Rough figures, taken from calculations and perturbed at random

[approximate r2SCAN] HfO₂ (P2₁/c), diffusion of interstitial molybdenum, monoclinic, q = +2, unpaired electrons: 2: migration barrier (along [1 0 1]) = 3.04 eV
[approximate r2SCAN] Al₂O₃ (R3̄c), aluminum-vacancy-assisted migration of aluminum-site magnesium, corundum, q = -4 (remark: 1 of the search's elastic bands or relaxations gave no result, which could hide a lower path; The guest and the vacancy have formal charges of one sign, so they may repel, and be kept together only by the definition): migration barrier (within the (0 0 1) plane) = 2.35 eV
[approximate r2SCAN] ordered Hf₀.₅Zr₀.₅O₂ (Pc), diffusion of interstitial arsenic, ordered ferroelectric, q = +5: migration barrier (along [1 0 0]) = 2.48 eV
[approximate HSE06] monoclinic ZrO2 (P21/c), F on O's site next to N on O's site (remark: F_O–N_O(+6) may not be converged; F_O–N_O(+5) may not be converged): transition level above valence band (+6/+5) = 1.06 eV
[approximate HSE06] GaN, substitutional fluorine on the nitrogen site paired with substitutional boron on the gallium site: binding energy (positive if they attract) (between neutral defects) = 1.58 eV